Properties predicted by machine learning for real and hypothetical materials:

Within an ML model of a dielectric-dependent hybrid+SOC, the junction between PbZrO$_{3}$ and Ba$_{0.5}$Sr$_{0.5}$TiO$_{3}$ (substrate: PbSnO$_{3}$(001)) (remark: this method failed a lab check) is found to have a VBO (first layer − the second layer) of 0.5 eV.

AgNbO3/SrZrO3 on PbSnO3(001) was studied in an ML model of a dielectric-dependent hybrid+SOC (remark: this method failed a lab check), where its VBO (first layer − the second layer) equals 1.3 eV.

Within an ML model of a dielectric-dependent hybrid+SOC, the junction between β-Al$_{0.75}$Ga$_{1.25}$O$_{3}$ and β-AlIn$_{0.5}$Ga$_{0.5}$O$_{3}$ (substrate: β-Ga$_{2}$O$_{3}$(010)) (remark: this method failed a lab check) is found to have a VBO (first layer − the second layer) of 0.1 eV.

YScO3/BiAlO3 on SrTiO3(001) was studied in an ML model of a dielectric-dependent hybrid+SOC (remark: this method failed a lab check), where its VBO (first layer − the second layer) equals -0.7 eV.

the junction between PbHfO$_{3}$ and PbZr$_{0.25}$Ge$_{0.75}$O$_{3}$ (substrate: BaSnO$_{3}$(001)) was studied in an ML model of a dielectric-dependent hybrid+SOC (remark: this method failed a lab check), where its VBO (first layer − the second layer) equals 0.1 eV.

the junction between SrSnO$_{3}$ and AgTaO$_{3}$ (substrate: KTaO$_{3}$(001)) was studied in an ML model of a dielectric-dependent hybrid+SOC (remark: this method failed a lab check), where its VBO (first layer − the second layer) equals -1.2 eV.

Within an ML model of a dielectric-dependent hybrid+SOC, the junction between LaGaO$_{3}$ and Ba$_{0.5}$Sr$_{0.5}$TiO$_{3}$ (substrate: SrTiO$_{3}$(001)) (remark: this method failed a lab check) is found to have a VBO (first layer − the second layer) of -0.4 eV.

Within an ML model of a dielectric-dependent hybrid+SOC, the junction between BaTiO$_{3}$ and LaAl$_{0.5}$Lu$_{0.5}$O$_{3}$ (substrate: Ba$_{0.5}$Pb$_{0.5}$TiO$_{3}$(001)) (remark: this method failed a lab check) is found to have a VBO (first layer − the second layer) of 0.0 eV.